# A fitted model's guesses for possibly hypothetical materials (not calculations)

[ML-r2SCAN+rVV10 with HSE06 band edges] tetragonal calcium tungstate (001)/hexagonal zinc oxide (11-20): valence-band edge of CaWO4 above that of ZnO = -1.12 eV
[ML-r2SCAN+U] PuU2Cu6Se3O21 (#8): incompressibility = 99 GPa
[ML-r2SCAN on a learned potential's paths] HfMo2 (#191), v_Mo migration, path: the easiest: migration energy = 1.35 eV
[ML-r2SCAN meta-GGA] Co2NiGaN (#186) (remark: without LO-TO splitting): highest phonon wavenumber at q = 0 (without LO–TO splitting) = 652 cm-1
[ML-HSE06 hybrid DFT] BeZn3Se4 (Cm): G = 34.3 GPa
[ML-r2SCAN meta-GGA] Ag (Fm-3m), dilute F solute: solution energy relative to the elemental solute = -0.55 eV
[an ML model of the study of adsorption in HSE06 (starting from r2SCAN+rVV10's structures)] GaIn3Te2 (I4/mmm), (118) surface: HSE06 adsorption energy of S = -0.22 eV
[ML-r2SCAN with HSE06 band edges] ScPd3/Cd2SeTe (110) Schottky junction (remark: this method failed a lab check): φBn = -0.22 eV
[ML-r2SCAN with hybrid band edges] amorphous B0.6Si0.4O1.03P0.44 in contact with 4H-SiC (remark: a learned potential made the glass; this method failed a lab check): conduction-band edge of B0.6Si0.4O1.03P0.44 above that of 4H-SiC = 2.75 eV
[ML-r2SCAN+rVV10] amorphous Si85Zr8Al7 oxide (remark: a learned potential made the glass): Young's modulus = 68 GPa
[ML-r2SCAN meta-GGA] BaSrAlGaO5 (#14): G = 47.1 GPa
[ML-r2SCAN meta-GGA] SmNiC2 (#38), neutral samarium vacancy defect (v_Sm), samarium-rich environment: E_f = 3.85 eV